Estimates for ideal, clean interfaces

| compound | functional | remark | work of separation [J/m²] |
|---|---|---|---|
| I41md TaP(001) on Pm-3m HoMg(110) | surrogate r2SCAN+rVV10 | - | 3.49 |
| Ba₃SnO(110) [Pm3̄m]/Pb(100) [Fm3̄m] | surrogate r2SCAN+rVV10 | - | 0.95 |
| InAs(100) [F4̄3m]/LaN(100) [Fm3̄m] | surrogate r2SCAN+rVV10 | - | 1.05 |
| ZrPtGe(001) [Pnma]/MnGa(001) [P4/mmm] | surrogate r2SCAN+rVV10 | - | 3.73 |
| ZrTe₂(0001) [P3̄m1]/PrHg(110) [Pm3̄m] | surrogate r2SCAN+rVV10 | - | 1.16 |
| CoSi₂(111) [Fm3̄m]/PrCd(110) [Pm3̄m] | surrogate r2SCAN+rVV10 | - | 2.67 |
| Mg₂NF(001) [I4₁/amd]/MgAl₂O₄(100) [Fd3̄m] | surrogate r2SCAN+rVV10 | - | 1.6 |
| Pd₂B(010) [Pnnm]/HfGeO₄(001) [I4₁/a] | surrogate r2SCAN+rVV10 | this method failed a lab check: work of separation | 0.91 |
| Nb(110)/MoO₃(100) interface | surrogate r2SCAN+rVV10 | this method failed a lab check: a work of adhesion's change between two substrates | 3.63 |
| Ta(110) [Im3̄m]/Si(100) [Fd3̄m] | surrogate r2SCAN+rVV10 | this method failed a lab check: work of separation | 3.88 |
| Nb₃Al₂C(100) [P4₁32]/GeSb₂Te₄(0001) [R3̄m] | surrogate r2SCAN+rVV10 | this method failed a lab check: work of separation | 1.82 |
| SiO₂(110) [I4̄2d]/HgI₂(001) [P4₂/nmc] | surrogate r2SCAN+rVV10 | - | 0.74 |
| VB(010) [Cmcm]/ZrSi₂(021) [Cmcm] | surrogate r2SCAN+rVV10 | - | 4.24 |
| YbPd(111) [Pm3̄m]/TaO₂(100) [P4₂/mnm] | surrogate r2SCAN+rVV10 | - | 1.88 |
| SrGa₄(103) [I4/mmm]/Be(101̄1) [P6₃/mmc] | surrogate r2SCAN+rVV10 | - | 1.82 |
| Pm-3m ScAl3(100) on Cmce Ga(111) | surrogate r2SCAN+rVV10 | - | 2.01 |